According to ML-HSE, the (0 2 1) surface plane of La₂YScS₆ (No. 14) (from the bulk band edges) has an ionization potential of 6.22 eV.

At the ML-r²SCAN level, the (010) surface of NiNbF7 (P21/m) (from the bulk band edges) shows an ionization potential of 9.26 eV.

At the ML-r2SCAN+rVV10 level, the (110) surface of Ca2SnS4 (P21/m) (from the bulk band edges) shows an ionization potential of 5.47 eV.

At the ML-HSE level, the (1 0 0) surface plane of Mg₃Ga₂Ge₄O₁₄ (No. 5) (from the bulk band edges) shows an ionization potential of 9.08 eV.

At the ML-r²SCAN level, the (2 0 1̄) surface plane of Ra₃CuPtO₆ (No. 15) (from the bulk band edges) shows an ionization potential of 2.70 eV.

At the ML-r2SCAN+U level, the (100) surface of Al2Fe2Ga2O9 (Pbam) (from the bulk band edges) shows an ionization potential of 7.01 eV.

According to ML-r²SCAN, the (1 1 0) surface plane of C₁₆H₈Br₂O₄ (No. 15) (from the bulk band edges) has an ionization potential of 5.83 eV.

According to ML-HSE, the (010) surface of Sb2O2S (Pnnm) (from the bulk band edges) has an ionization potential of 5.98 eV.

At the ML-r²SCAN level, the (0 1 0) surface plane of ZnAuCl₅ (No. 2) (from the bulk band edges) shows an ionization potential of 7.81 eV.

According to ML-HSE, the (101̄1) surface plane of RbLuSe₂ (No. 166) (from the bulk band edges) has an ionization potential of 4.53 eV.

According to ML-r2SCAN+rVV10, the (1 1 0) surface plane of Mg₂Cd₂ZnPo₅ (No. 119) (from the bulk band edges) has an ionization potential of 5.20 eV.

According to ML-HSE, the (1 1 0) surface plane of Au₈RuV₇O₃₂ (No. 35) (from the bulk band edges) has an ionization potential of 8.29 eV.